Estimates, from a fitted model

For each compound: ML-estimated bulk modulus [GPa]; ML-estimated formation enthalpy [eV/at.]; ML-estimated volume per atom [Å³]; ML-estimated Debye temperature [K]; ML-estimated melting point [K]
Ta$_{0.34}$W$_{0.66}$B: 336 -0.56 10.50 550 3064
Mg$_{2}$Nb$_{2}$CrCu$_{3}$O$_{13}$: 109 -2.15 11.68 460 1537
Ba$_{2}$Zn$_{3}$Sb$_{2}$O$_{2}$: 55 -1.37 21.6 230 1432
Dy2BaGa2O7: 138 -3.15 13.63 430 1969
Te$_{2}$Se$_{2}$HgSb$_{2}$: 34.9 -0.19 29.2 150 770
Sr$_{2}$SmBr$_{7}$: 25.9 -2.38 32.0 160 960
Hf$_{6}$Zr$_{2}$Te$_{2}$C$_{3}$S$_{3}$: 143 -1.38 17.33 360 2543
Dy$_{2}$BaAl$_{2}$O$_{7}$: 162 -3.66 12.15 520 2055
Y$_{0.08}$Gd$_{0.92}$Pd$_{3}$B$_{0.44}$: 147 -0.80 16.03 260 1600
LuPWO$_{6}$: 135 -2.80 12.32 400 1685
BeN$_{2}$O$_{6}$: 16.6 -0.81 12.24 300 491
P-6m2 Zr0.05Ta0.95N0.927: 348 -1.25 10.88 540 2981
Tc2Bi3: 71 0.12 23.6 150 1062
LaRu4Sb11.83As0.17: 98 -0.36 23.4 270 1421
Nd$_{3}$CuAl$_{3}$Si$_{2}$: 78 -0.69 20.8 350 1608
Na0.35Cr0.1Fe0.9S2: 32.2 -0.67 21.0 260 1007
Na$_{3}$Nb$_{2}$Ge$_{6}$I$_{25}$: 14.2 -0.52 37.6 120 609
Ca$_{5}$GaCoSn$_{3}$F$_{27}$: 44.0 -3.25 15.29 340 1109
MgV: 74 0.12 17.51 410 1351
Te$_{0.96}$Se$_{0.04}$: 19.9 -0.02 33.7 150 664
HfGaPt: 183 -0.98 17.05 280 1872
Ca$_{0.95}$Sr$_{0.05}$CO$_{3}$: 70 -2.53 11.93 490 1326
I4/mmm Ba2CaCu2(BiO4)2: 68 -1.94 15.24 300 1448
As0.1Si0.9: 85 -0.06 20.1 520 1419